At the ML-r2SCAN level, SrNiCl$_4$O$_{16}$ (Fddd, orthorhombic) shows a conduction-band effective mass of 30 m₀.
At the ML-r2SCAN+U level, Li$_5$Fe$_3$Cr$_2$O$_{10}$ (P1, triclinic) (remark: without LO-TO splitting) shows a maximum zone-center phonon frequency (no LO-TO splitting) of 642 cm⁻¹.
According to ML-r2SCAN, the (Cu_Sn + Sn_Cu) defect complex in Sc$_3$Cr$_2$Cu$_6$Sn$_4$Se (P4mm, tetragonal) (charge: 0) has an antisite pair formation energy (nearby sites) of 1.07 eV.
According to ML-r2SCAN, YPd8Ag2 (C2/m) has a bulk modulus B$_0$ of 149 GPa.
According to ML-r2SCAN, Li$_3$PtAl$_4$ (P4/mmm, tetragonal) has an intrinsic resistivity at 300 K of 10.3 μΩ·cm.
At the ML-HSE06 level, 51TiO$_2$·28SrO·21SiO$_2$ glass (remark: a learned potential made the glass) shows an estimated electronic gap counting tail states of 4.43 eV.
At the ML-r2SCAN level, CaCo$_2$GeIr$_2$ (I$\bar{4}$3m, cubic) shows a plasma frequency ω$_p$ of 2.47 eV.
At the ML-r2SCAN level, CeSc$_4$Pd$_5$ (P4/mmm, tetragonal) shows an intrinsic resistivity at 300 K of 18.8 μΩ·cm.